Values estimated by a neural network for real and hypothetical materials (not calculations):

* a-Ge32Sb20Se30S18 (at.%): ML-HSE06 hybrid DFT (remark: a learned potential made the glass) predicted gap without tail states 1.72 eV
* amorphous Sb57Ta25Mg18 oxynitride with 23% N: ML-r2SCAN meta-GGA (remark: a learned potential made the glass) predicted gap with tail states 2.43 eV
* amorphous Y44Al36Si20 oxide: ML-HSE06 hybrid DFT (remark: a learned potential made the glass) predicted gap with tail states 5.43 eV
* a-(Al2O3)0.403(La2O3)0.21(GeO2)0.387: ML-r2SCAN meta-GGA (remark: a learned potential made the glass) predicted gap with tail states 4.04 eV